compound	method	remark	estimated Tauc gap [eV]
amorphous Nb33Sb12Se55	ML-r²SCAN with HSE06's shift	a learned potential made the glass; this method failed a lab check	1.71
amorphous zirconium magnesium hafnium oxynitride (Zr₀.₄₈Mg₀.₄₁Hf₀.₁₁O₁.₄₅₁N₀.₀₉₃)	ML-r²SCAN with HSE06's shift	a learned potential made the glass; this method failed a lab check	4.51
a-Ti₀.₅₇Ta₀.₄₃O₂.₂₁	ML-r²SCAN with HSE06's shift	a learned potential made the glass; this method failed a lab check	4.19
a-As₀.₄₇Se₀.₃₁Ge₀.₂₂	ML-r²SCAN with HSE06's shift	a learned potential made the glass; this method failed a lab check	1.02
a-B₀.₇₆Al₀.₁₉Te₀.₀₅O₁.₅₃	ML-r²SCAN with HSE06's shift	a learned potential made the glass; this method failed a lab check	5.81
a-Mg₀.₆₃Al₀.₁₉Hf₀.₁₈O₁.₂₈	ML-r²SCAN with HSE06's shift	a learned potential made the glass; this method failed a lab check	5.20
amorphous lutetium hafnium silicon oxynitride (Lu₀.₄₈Hf₀.₃₅Si₀.₁₇O₁.₅₀₉N₀.₁₆₈)	ML-r²SCAN with HSE06's shift	a learned potential made the glass; this method failed a lab check	4.58
amorphous Sn10S90	ML-r²SCAN with HSE06's shift	a learned potential made the glass; this method failed a lab check	1.88
amorphous Ta91Si9 oxynitride with 41% N	ML-r²SCAN with HSE06's shift	a learned potential made the glass; this method failed a lab check	3.33
a-Si₀.₆₆Y₀.₂₁Mg₀.₁₃O₁.₇₇	ML-r²SCAN with HSE06's shift	a learned potential made the glass; this method failed a lab check	6.54
a-Hf₀.₄₆Al₀.₄₃Y₀.₁₁O₁.₇₃	ML-r²SCAN with HSE06's shift	a learned potential made the glass; this method failed a lab check	5.72
a-Si₀.₃₇Ga₀.₂₈Te₀.₁₉Se₀.₁₆	ML-r²SCAN with HSE06's shift	a learned potential made the glass; this method failed a lab check	1.11
a-Hf₀.₃S₀.₂₆Se₀.₂₅Sb₀.₁₉	ML-r²SCAN with HSE06's shift	a learned potential made the glass; this method failed a lab check	1.74
amorphous Si61Ca24Co10Al5 oxynitride with 46% N	ML-r²SCAN with HSE06's shift	a learned potential made the glass; this method failed a lab check	4.13
a-S-As (10 at.% As, balance S)	ML-r²SCAN with HSE06's shift	a learned potential made the glass; this method failed a lab check	2.41
amorphous Al31Si27O27Zr15 oxide	ML-r²SCAN with HSE06's shift	a learned potential made the glass; this method failed a lab check	5.65
amorphous Cu66Ge34 oxide	ML-r²SCAN with HSE06's shift	a learned potential made the glass; this method failed a lab check	3.46
a-Zr–Si–Sb–Se (8 at.% Zr, 10 at.% Si, 25 at.% Sb and 57 at.% Se)	ML-r²SCAN with HSE06's shift	a learned potential made the glass; this method failed a lab check	1.57
a-As₀.₅₁Se₀.₂₈Ge₀.₂₁	ML-r²SCAN with HSE06's shift	a learned potential made the glass; this method failed a lab check	0.98
a-Si₀.₅₉Nb₀.₄₁O₂.₂₁	ML-r²SCAN with HSE06's shift	a learned potential made the glass; this method failed a lab check	4.67
a-Ge₀.₃₃Sb₀.₃₁Te₀.₃Se₀.₀₆	ML-r²SCAN with HSE06's shift	a learned potential made the glass; this method failed a lab check	0.33
a-Hf₀.₈₉Al₀.₁₁O₁.₉₄	ML-r²SCAN with HSE06's shift	a learned potential made the glass; this method failed a lab check	5.52
a-Se₀.₄₆Ge₀.₁₉In₀.₁₉Sb₀.₁₆	ML-r²SCAN with HSE06's shift	a learned potential made the glass; this method failed a lab check	0.58
a-Sb₀.₅₁Se₀.₂₂S₀.₂₁As₀.₀₆	ML-r²SCAN with HSE06's shift	a learned potential made the glass; this method failed a lab check	0.75